{"formula": "Zr28.4Al3Ge2.4O66.2 glass", "xc": "ML-DFT-r2SCAN", "remark": "a learned potential made the glass", "static relative permittivity ε_r": 21.4}
{"formula": "Zr3Sb7 glass", "xc": "ML-DFT-r2SCAN", "remark": "a learned potential made the glass", "static relative permittivity ε_r": 23.4}
{"formula": "W17.2Si9Ba2O71.8 glass", "xc": "ML-DFT-r2SCAN", "remark": "a learned potential made the glass", "static relative permittivity ε_r": 8.0}
{"formula": "Sc24.6Al9.8Sn4.7O60.9 glass", "xc": "ML-DFT-r2SCAN", "remark": "a learned potential made the glass", "static relative permittivity ε_r": 16.4}
{"formula": "Ti24Pb14.1O62 glass", "xc": "ML-DFT-r2SCAN", "remark": "a learned potential made the glass", "static relative permittivity ε_r": 28.5}
{"formula": "Si26.7Y8O65.3 glass", "xc": "ML-DFT-r2SCAN", "remark": "a learned potential made the glass", "static relative permittivity ε_r": 6.45}
{"formula": "Ta16Ti11.6Al3.8O68.7 glass", "xc": "ML-DFT-r2SCAN", "remark": "a learned potential made the glass", "static relative permittivity ε_r": 19.9}
{"formula": "amorphous Ga52Te28Bi20 oxide", "xc": "ML-DFT-r2SCAN", "remark": "a learned potential made the glass", "static relative permittivity ε_r": 15.8}
{"formula": "P22.2Te7.4O70.4 glass", "xc": "ML-DFT-r2SCAN", "remark": "a learned potential made the glass", "static relative permittivity ε_r": 9.9}
{"formula": "Zn25.8Ge9.7W4.8O59.7 glass", "xc": "ML-DFT-r2SCAN", "remark": "a learned potential made the glass", "static relative permittivity ε_r": 11.9}
{"formula": "boron-tellurium-selenium glass (3 at.% B, 5 at.% Te and 92 at.% Se)", "xc": "ML-DFT-r2SCAN", "remark": "a learned potential made the glass", "static relative permittivity ε_r": 9.1}
{"formula": "amorphous Lu77La23 oxide", "xc": "ML-DFT-r2SCAN", "remark": "a learned potential made the glass", "static relative permittivity ε_r": 17.6}
{"formula": "amorphous Sb16As7S77", "xc": "ML-DFT-r2SCAN", "remark": "a learned potential made the glass", "static relative permittivity ε_r": 10.4}
{"formula": "gallium-selenium-sulfur glass (7 at.% Ga, 70 at.% Se and 23 at.% S)", "xc": "ML-DFT-r2SCAN", "remark": "a learned potential made the glass", "static relative permittivity ε_r": 7.9}
{"formula": "Si28.1Hf4.7Al3.2O51.2N12.8 glass", "xc": "ML-DFT-r2SCAN", "remark": "a learned potential made the glass", "static relative permittivity ε_r": 6.27}
{"formula": "Si20.8B5.1P4.4La3.7O65.9 glass", "xc": "ML-DFT-r2SCAN", "remark": "a learned potential made the glass", "static relative permittivity ε_r": 5.42}